| Compound | Space group | System | Method | Remark | Result |
|---|---|---|---|---|---|
| ZnIn2Ga3 | Cm | - | ML-DFT (r2SCAN) | - | energy of formation 0.07 eV/atom |
| amorphous Zr64Hf18Al18 oxide | - | - | ML-r²SCAN+rVV10 | a learned potential made the glass | density 5.95 g/cm³ |
| a-(HfO2)0.55(SiO2)0.37(TiO2)0.08 | - | - | ML-DFT (r2SCAN) | a learned potential made the glass | static dielectric constant 11.6 |
| Zr5Th4Ag | P4/mmm | neutral Th vacancy, Th-rich | ML-DFT (r2SCAN) | - | defect formation energy 2.10 eV |